Machine-learning estimates, not calculations

We ran estimated r2SCAN+rVV10 on TbHg(110) on top of BP(110) (remark: this method failed a lab check: work of separation) and found that its work of interfacial separation is 2.38 J m⁻².